Values estimated by a neural network for known or invented materials (not calculations).

- HfSiO4 covered by largely disordered Sc3In, with 2 O/nm² at the interface: ML-r2SCAN (remark: a learned potential made the glass; this method failed a lab check) Φm,eff 3.69 eV
- ZrO2 covered by AuZr: ML-r2SCAN (remark: a learned potential made the glass; this method failed a lab check) Φm,eff 3.73 eV
- SiO2 covered by Y3Zn: ML-r2SCAN (remark: a learned potential made the glass; this method failed a lab check) Φm,eff 3.25 eV
- HfSiO4 covered by Ir3Pb: ML-r2SCAN (remark: a learned potential made the glass; this method failed a lab check) Φm,eff 4.58 eV
- Al2O3 covered by crystalline TaZrN2: ML-r2SCAN (remark: a learned potential made the glass; this method failed a lab check) Φm,eff 4.53 eV
- AlFe on amorphous HfO2: ML-r2SCAN (remark: a learned potential made the glass; this method failed a lab check) Φm,eff 3.51 eV
- crystalline AlOs on amorphous Al2O3: ML-r2SCAN (remark: a learned potential made the glass; this method failed a lab check) Φm,eff 4.35 eV
- largely disordered PdPb on amorphous Al2O3: ML-r2SCAN (remark: a learned potential made the glass; this method failed a lab check) Φm,eff 4.20 eV
- Al2O3 covered by Ir3Cd: ML-r2SCAN (remark: a learned potential made the glass; this method failed a lab check) Φm,eff 4.29 eV
- Al2O3 covered by Al3Ba: ML-r2SCAN (remark: a learned potential made the glass; this method failed a lab check) Φm,eff 3.32 eV
- crystalline ZrNi on amorphous HfSiO4 with 7 O/nm² between them: ML-r2SCAN (remark: a learned potential made the glass; this method failed a lab check) Φm,eff 4.09 eV
- HfO2 covered by crystalline SiAlN2: ML-r2SCAN (remark: a learned potential made the glass; this method failed a lab check) Φm,eff 3.71 eV
- Al2O3 covered by crystalline MoC, with 4.5 O/nm² at the interface: ML-r2SCAN (remark: a learned potential made the glass; this method failed a lab check) Φm,eff 4.53 eV
- ZrO2 covered by crystalline AlW, with 7 O/nm² at the interface: ML-r2SCAN (remark: a learned potential made the glass; this method failed a lab check) Φm,eff 3.81 eV
- ZrO2 covered by BeSn, with 4.5 O/nm² at the interface: ML-r2SCAN (remark: a learned potential made the glass; this method failed a lab check) Φm,eff 3.81 eV
- HfO2 covered by BeTi, with 7 O/nm² at the interface: ML-r2SCAN (remark: a learned potential made the glass; this method failed a lab check) Φm,eff 3.68 eV
- SiO2 covered by crystalline MoZrC2: ML-r2SCAN (remark: a learned potential made the glass; this method failed a lab check) Φm,eff 3.94 eV
- Al2O3 covered by largely disordered AlNi, with 2 O/nm² at the interface: ML-r2SCAN (remark: a learned potential made the glass; this method failed a lab check) Φm,eff 4.07 eV
- Al2O3 covered by Ir3La, with 4.5 O/nm² at the interface: ML-r2SCAN (remark: a learned potential made the glass; this method failed a lab check) Φm,eff 4.20 eV
- Al2O3 covered by crystalline Hf3WN4: ML-r2SCAN (remark: a learned potential made the glass; this method failed a lab check) Φm,eff 4.87 eV
- HfSiO4 covered by Pt3V: ML-r2SCAN (remark: a learned potential made the glass; this method failed a lab check) Φm,eff 5.07 eV
- ZrO2 covered by crystalline WZr: ML-r2SCAN (remark: a learned potential made the glass; this method failed a lab check) Φm,eff 3.65 eV
- Al2O3 covered by crystalline HfTaC2, with 2 O/nm² at the interface: ML-r2SCAN (remark: a learned potential made the glass; this method failed a lab check) Φm,eff 5.27 eV
- Pd3W on amorphous ZrO2: ML-r2SCAN (remark: a learned potential made the glass; this method failed a lab check) Φm,eff 4.48 eV
- ZrO2 covered by crystalline Zr3TaC4: ML-r2SCAN (remark: a learned potential made the glass; this method failed a lab check) Φm,eff 4.08 eV
- ZrO2 covered by largely disordered Zn3Mo: ML-r2SCAN (remark: a learned potential made the glass; this method failed a lab check) Φm,eff 3.92 eV
- Al2O3 covered by largely disordered ZnZr: ML-r2SCAN (remark: a learned potential made the glass; this method failed a lab check) Φm,eff 3.69 eV
- Cr3La on amorphous HfO2: ML-r2SCAN (remark: a learned potential made the glass; this method failed a lab check) Φm,eff 3.35 eV
- HfO2 covered by crystalline PtN: ML-r2SCAN (remark: a learned potential made the glass; this method failed a lab check) Φm,eff 4.78 eV
- Al2O3 covered by Ni3Sn: ML-r2SCAN (remark: a learned potential made the glass; this method failed a lab check) Φm,eff 4.30 eV
- Al2O3 covered by MoTa: ML-r2SCAN (remark: a learned potential made the glass; this method failed a lab check) Φm,eff 3.92 eV
- HfO2 covered by Mo3Pt: ML-r2SCAN (remark: a learned potential made the glass; this method failed a lab check) Φm,eff 4.03 eV